These calculated values have been blurred a little, so none is exact

| formula | system | theory | remark | binding energy with the Fermi level at the host's own trapped hole's level [eV] |
|---|---|---|---|---|
| m-HfO2 | nearest-neighbour configuration of Al occupying one Hf site and Si substituting for Hf | approximate HSE06 | the host may rearrange around Al_Hf–Si_Hf(+2); the host may rearrange around Al_Hf(+1) | 0.98 |